Machine-learning estimates, not calculations

Task: estimate the ML-predicted HSE result for a Sn–Y defect pair (SnCa–YCa) in fluorite CaF2.
Answer: association energy for neutral defects (isolated defects minus complex) 1.18 eV

Q: What does ML-HSE give for Hf on Ga's site next to Se on O's site in β-Ga2O3 (C2/m)?
A: The association energy for neutral defects (isolated defects minus complex) is -0.4 eV.

Task: estimate the ML-predicted HSE result for a Ga–Y defect pair (GaAl–YAl) in theta-Al2O3 (C2/m, no. 12).
Answer: association energy for neutral defects (isolated defects minus complex) 0.01 eV

Task: estimate the surrogate HSE result for an As–La defect pair (AsIn–LaIn) in bixbyite In2O3 (Ia-3, no. 206).
Answer: association energy for As_In^•• + La_In^× -> (As_In-La_In)^•• (isolated defects minus complex) 0.37 eV

Q: What does estimated HSE give for a F–Ti defect pair (FS–TiW) in 2H-WS2?
A: The association energy for F_S^• + Ti_W′ -> (F_S-Ti_W)^× (isolated defects minus complex) is 1.35 eV.

Task: estimate the ML-estimated HSE result for a Mg–Te defect pair (MgZr–TeO) in monoclinic ZrO2 (P2_1/c, no. 14).
Answer: association energy for Mg_Zr′′ + Te_O^•• -> (Mg_Zr-Te_O)^× (isolated defects minus complex) 2.3 eV

Q: What does ML-HSE give for a Fe–K defect pair (Fe_i–K_i) in 4H-SiC?
A: The association energy for n-type limit, E_F = E_c (isolated defects minus complex) is 0.31 eV.

Q: What does surrogate HSE give for In on W's site next to interstitial C in 2H-WSe2 (P63/mmc)?
A: The association energy for In_W′′ + C_i^• -> (In_W-C_i)′ (isolated defects minus complex) is 1.32 eV.